Output of a DFT surrogate for known or invented materials (not simulated directly).

## AgCu$_{2}$AsS$_{4}$ (#121), nitrogen dopant on a sulfur site
ML-r2SCAN with HSE06 band edges results
remark: further charges may be stable
(−1/0) defect level above the top of the valence band: 0.16 eV